Machine-learning estimates for known or invented materials

Q: What does ML-HSE06 hybrid DFT give for a Br_O center in Hf3ZrO8 (P1) (remark: further charges may be stable)?
A: The ε(0/-1) − E_v is 5.26 eV.

Task: estimate the ML-r2SCAN+rVV10 result for FeZr6Br14 (Cmce).
Answer: compression modulus 23.3 GPa

Q: What does ML-r2SCAN meta-GGA give for Mg6GaSnGe6Ir4 (P-31c)?
A: The modulus of elasticity in shear is 44.5 GPa.

Q: What does ML-r2SCAN and r2SCAN+rVV10 give for SrMg8Cd3S12 (P1)?
A: The ε(0) is 7.3.

Q: What does ML-r2SCAN with HSE06 band edges give for the AlGaN2(0001)/Ca5Au2 interface (remark: this method failed a lab check)?
A: The φ_Bn is 1.19 eV.

Task: estimate the ML-r2SCAN meta-GGA result for the ZnO(0001)/Rh2Si interface.
Answer: γ_int 1.02 J m-2

Task: estimate the ML-r2SCAN meta-GGA result for Mg3PbO2(BO3)2 (C2/m) (at 300 K).
Answer: lattice thermal conductivity κ_pure of isotopically pure material 11.0 W m⁻¹ K⁻¹

Task: estimate the ML-r2SCAN meta-GGA result for melt-quenched amorphous Hf0.69La0.24Zr0.07O1.061N0.546 (remark: a learned potential made the glass).
Answer: static dielectric constant 24.0

Task: estimate the ML-r2SCAN meta-GGA result for the (100) surface of FeRuCuGe (Pmn21).
Answer: work function Φ 4.68 eV

Q: What does ML-r2SCAN meta-GGA give for Ta7Nb8PbC16 (P-1)?
A: The ΔH_f is -0.50 eV/atom.

Task: estimate the ML-r2SCAN+rVV10 with HSE06 band edges result for Pm-3m HoRh(110) on C2/c SrGa4O7(110), fit 3 (remark: this method failed a lab check; 4f levels left out).
Answer: φ_Bn 0.26 eV

Task: estimate the ML-r2SCAN meta-GGA result for the amorphous SiO2/HfO2 interface modified by an oxide layer of 50 at.% Mg and 50 at.% Lu on a cation basis (remark: a learned potential made the glass; this method failed a lab check; the HfO2 is largely crystalline).
Answer: ΔV_th -0.283 V

Task: estimate the ML-r2SCAN meta-GGA result for Zr3TaB2N2 (P-3m1).
Answer: compression modulus 244 GPa

Q: What does ML-r2SCAN+rVV10 with HSE06 band edges give for Al on Be's site in MgBeSn2As4 (I-4) (in the growth that favours it most) (remark: further charges may be stable)?
A: The defect formation energy E^f for a mid-gap Fermi level is 0.10 eV.

Q: What does ML-r2SCAN meta-GGA give for melt-quenched amorphous Hf0.96La0.04O0.489N0.994 (remark: a learned potential made the glass)?
A: The static dielectric constant is 26.1.

Q: What does ML-r2SCAN meta-GGA give for the InGaP2(001)/PtSn interface?
A: The γ_int is 0.78 J m-2.